Formula & Symmetry & Case & Theory & Remark & Result \\
\hline
Ba2SrZnSnAu7 & P-6c2 & - & ML-r2SCAN meta-GGA & - & formation energy per atom -0.63 eV per atom \\
melt-quenched amorphous Se-Si (41 at.% Si, balance Se) & - & - & ML-r2SCAN+D3 & a learned potential made the glass & predicted band gap E$_g$ excluding band-tail states 2.26 eV \\
melt-quenched amorphous SiMgTaAlON (15.2 at.% Si, 14 at.% Mg, 8.2 at.% Ta, 3.7 at.% Al, 35.3 at.% O and 23.5 at.% N) & - & - & ML-r2SCAN meta-GGA & a learned potential made the glass & energy of formation -2.16 eV per atom \\
Ag2 Ba9 Cd4 O14 & C2/m & - & ML-DD-r2SCANH with spin-orbit coupling & - & predicted E$_g$ 3.63 eV \\
Mg4 O21 Si6 Sr5 & P$\bar{3}$m1 & - & an ML model of an optimally tuned hybrid with spin-orbit coupling & - & predicted E$_g$ 8.19 eV \\
Al$_{0.875}$Ga$_{0.125}$As/MgS$_{0.8125}$Se$_{0.1875}$ on ZnTe(001) & - & - & ML-HSE06 + SOC & this method failed a lab check & hole barrier from Al$_{0.875}$Ga$_{0.125}$As into MgS$_{0.8125}$Se$_{0.1875}$ 1.87 eV \\
amorphous Ge30As70 & - & - & ML-r2SCAN with HSE06's shift & a learned potential made the glass; this method failed a lab check & predicted E$_{Tauc}$ 0.75 eV \\
melt-quenched amorphous Se-Zr (11 at.% Zr, balance Se) & - & - & ML-r2SCAN meta-GGA & a learned potential made the glass & ε$_s$ 10.3 \\
Mo1 O6 Sc2 (1 1 0) & P4$_2$/mnm & from the bulk band edges & ML-r2SCAN meta-GGA & - & E$_{vac}$ − E$_{VBM}$ 7.35 eV \\
CsBa2ReN4 & P21 & - & ML-r2SCAN meta-GGA & - & valence-band hole effective mass 7.9 m0 \\
Cu1 Sn15 Te16 (24$\bar{6}$1) & R3m & - & ML-r2SCAN+rVV10 & - & surface energy 0.37 J/m^2 \\
Mo1 N1 Sc2 & Pmm2 & - & ML-r2SCAN meta-GGA & - & plasma frequency 3.64 eV \\
Ba3 La2 Sb4 & P2$_1$2$_1$2$_1$ & lanthanum monovacancy, in the growth that favours it most & ML-r2SCAN with HSE06 band edges & further charges may be stable & formation energy for E$_F$ in the middle of the band gap 1.88 eV \\
melt-quenched amorphous Te-Ga-Se (7 at.% Ga and 7 at.% Se, balance Te) & - & - & ML-r2SCAN with HSE06's shift & a learned potential made the glass; this method failed a lab check & predicted E$_{Tauc}$ 0.54 eV \\
Ga1 Nb1 O3 & Cm & gallium interstitial, in the growth that favours it most & ML-r2SCAN with HSE06 band edges & further charges may be stable & formation energy for E$_F$ in the middle of the band gap 1.39 eV \\
melt-quenched amorphous bismuth tin oxide (Bi$_{0.79}$Sn$_{0.21}$O$_{1.605}$) & - & - & ML-r2SCAN+rVV10 & a learned potential made the glass & formation energy E$_f$ -1.42 eV per atom \\
Ag2 Mg1 Te4 Ti1 & I$\bar{4}$ & - & ML-r2SCAN and r2SCAN+rVV10 & - & ε$_∞$ 9.2 \\
Fr2 O3 Pb1 & Cmcm & neutral francium monovacancy, Fr-rich & ML-r2SCAN meta-GGA & - & E$_f$ 3.99 eV \\
Be(0001)/PbF$_2$(110) & - & - & ML-r2SCAN+rVV10 & this method failed a lab check & interfacial work of separation 0.65 J/m^2 \\
Rh1 Sr5 Ti2 (1 0 1) & I4/mmm & - & ML-DFT (PBEsol) & - & work function 2.62 eV \\
In2 Mg2 S5 (10$\bar{1}$0) & P$\bar{3}$m1 & - & ML-r2SCAN meta-GGA & - & E$_{vac}$ − E$_{VBM}$ 6.01 eV \\
Pb(001)/MoN(0001) & - & - & ML-r2SCAN+rVV10 & this method failed a lab check & interfacial work of separation 1.34 J/m^2 \\
B1 Li4 Rh2 (1 0 0) & I4/mmm & - & ML-r2SCAN meta-GGA & - & work function 3.06 eV \\
Lu2BiO2 & I4/mmm & Bi and Lu on each other's sites, charge: 0 & ML-r2SCAN meta-GGA & - & close anti-site pair energy 7.87 eV \\
monolayer MoSSe (Se side down) on MoSi2(110) & - & - & ML-r2SCAN+rVV10 with HSE06 band edges & this method failed a lab check & electron Schottky barrier 0.65 eV \\
Ga3 O6 Zr1 & R$\bar{3}$ & zirconium vacancy hopping, ion charge: 3, path: the easiest & ML-HSE06 on a learned potential's paths & - & diffusion energy barrier 2.26 eV \\
Hf1 In2 Pt4 Sc1 & P$\bar{6}$m2 & - & ML-r2SCAN meta-GGA & - & resistivity ρ at 300 K 26.6 micro-ohm cm \\
β-Al$_{1.25}$In$_{0.25}$Ga$_{0.5}$O$_3$/β-Al$_{1.5}$Ga$_{0.5}$O$_3$ on β-Al$_{0.5}$Ga$_{1.5}$O$_3$(001) & - & - & an ML model of a dielectric-dependent hybrid + SOC & this method failed a lab check & electron barrier from β-Al$_{1.25}$In$_{0.25}$Ga$_{0.5}$O$_3$ into β-Al$_{1.5}$Ga$_{0.5}$O$_3$ 0.65 eV \\
HfRh on H-terminated diamond(111) & - & - & ML-r2SCAN with HSE06 band edges & this method failed a lab check & electron Schottky barrier 4.37 eV \\
NASICON-type LiTi$_2$(PO$_4$)$_3$ & - & - & ML-r2SCAN meta-GGA & without LO-TO splitting & highest phonon wavenumber at q = 0 (without LO–TO splitting) 1212 1/cm \\
Au1 Cu3 Pd4 & Pmm2 & - & ML-r2SCAN meta-GGA & - & predicted E$_g$ 0.00 eV \\
Co7Ni2 & P-31m & - & ML-r2SCAN, quasi-harmonic to first order & - & r²SCAN orientation-averaged coefficient of linear thermal expansion at room temperature 11.4 ppm/K \\